About these data: all values are estimated by a machine-learned model of the named method and are neither calculated nor measured. Some random noise has been added.

Estimated relaxed work of adhesion for the interface between In(101) and Mo-ended CuAl2-type Mo2B(001) containing 2.2 O atoms per square nanometre (remark: this method has passed no lab check, and failed one on pairs that react) (estimated r2SCAN+rVV10): about 2.2 J/m2.
This section concerns a single Bi2N2V defect in Si (remark: all defects neutral), whose total vacancy-dopant binding energy in estimated HSE06 is about 8.7 eV.
If you need the interfacial segregation energy for one F atom in an interstitial position sitting between the In film and the Ge(110) surface (remark: an idealized interface), estimated r2SCAN gives -1.5 eV.
Using estimated r2SCAN, we find that the relaxed work of adhesion for the Cu(111)/K2NiF4-type Sr2TiO4(001) boundary decorated with Cr impurities at 4.0e14 cm⁻² (remark: not checked against measurements) is about 1.0 J/m².
The table lists the estimated HSE06 defect-pair binding energy for a defect pair in monolayer MoS2 with the Si_Mo substitutional defect next to the Ba_Mo substitutional defect (remark: all defects neutral) as about 2.1 eV.
Checked the estimated r2SCAN relaxed work of separation (cost per unit area of detaching the film, with the impurity on the more favourable face) for an interface holding F at an areal density of 6.8 nm^-2 between Pd(001) and C-ended tungsten carbide-type WC(0001) (remark: not checked against measurements) and got 1.3 J/m2.
Estimated segregation energy for the Al interstitial located at the SiGe(001)/amorphous Al0.6Hf0.4O1.7 boundary (remark: an idealized interface; a learned potential made the glass) (estimated r2SCAN): about -4.0 eV.
Estimated HSE06 puts the association energy (energy released on pairing, with all species neutral) for Ti at an interstitial site and Ge substituting for Si on neighbouring sites in 3C-SiC at 0.8 eV.
Entry for a complex of the Se-on-Si substitution and an extra vanadium atom between lattice sites at nearest-neighbour separation in SiGe (F-43m): estimated HSE06 pair binding energy (energy of the isolated neutral defects minus that of the neutral pair) = 1.03 eV.
Result for Sn(100) on TaN(001) (rock salt structure) with an amount of H equivalent to 0.60 ML trapped beneath the film (remark: not checked against measurements), estimated r2SCAN level, work of separation (relaxed, with the impurity staying on whichever surface gives the lower energy): about 0.48 J/m2.
We consider Sn(100) deposited over 2.7e14 Al atoms per square centimetre on orthorhombic perovskite-type LaGaO3(120) (remark: this method failed a lab check: a work of adhesion's change between two substrates), for which the estimated r2SCAN+rVV10 work of separation is about 0.80 J/m².
In the estimated r2SCAN description of Cu(111)/Ga2O3(010) (β-gallia structure) with S at a dose of 8.0e14 cm^-2 between film and substrate (remark: not checked against measurements), the relaxed separation work is 0.3 J/m².
